Estimates, from a fitted model

# ML-estimated thermal conductivity [W m⁻¹ K⁻¹]; ML-estimated volume per atom [Å³]; ML-estimated shear modulus [GPa]; ML-estimated Young modulus [GPa]; ML-estimated heat of formation [eV/atom]
SrH4SO6 = 1.04, 10.7, 15.2, 39, -1.7
MnI = 1.72, 29, 11.1, 29, -0.51
InFe3P = 6.4, 13.5, 67, 180, -0.21
Na3La3Tl2Au2F24 = 0.84, 15.0, 16.2, 43, -2.8
K2BaS2 = 2.44, 33, 14.7, 38, -1.8
Y1.12Ir0.686Rh0.294Sb0.9 = 5.6, 22, 48.9, 130, -1.0
Ga1.97Mg0.03Ru = 6.3, 14.2, 93, 230, -0.42
Ag3SnAs7 = 0.96, 22, 27.6, 72, -0.02
ZnCd2Te3 = 2.50, 31, 16.7, 45, -0.53
NbTl3Se4 = 0.347, 30, 8.1, 22, -0.58
indium(III) chloride (InCl3) = 1.69, 27, 7.8, 20, -1.4
K0.97Na0.03GdW2O8 = 3.02, 13.4, 36.8, 90, -2.7
TiSSb = 2.88, 19.2, 56, 140, -1.0
Sr2CdSb2 = 0.97, 33, 21.4, 53, -0.9
LiAl2AgS4 = 1.59, 20, 22.2, 60, -1.2
Fe1.79Mg0.21SiO4 = 2.95, 10.8, 55, 140, -2.3
K3AgTe2 = 1.09, 40, 7.3, 19, -1.0
SrMg2As2 = 5.8, 25, 38.0, 90, -1.1
CrGeO3 = 8.3, 11.2, 73, 180, -2.1
Yb0.96Fe1.04Si2O7 = 4.86, 11.5, 66, 180, -3.0
BaEr2Mg2Sb2As2 = 1.24, 28, 32.6, 78, -1.1
Ho2Ti6Al4O21 = 2.18, 10.5, 101, 270, -3.4
TlSiH7 = 1.56, 12.3, 10.1, 25, 0.20
TiCoAs = 10.1, 13.6, 94, 240, -0.8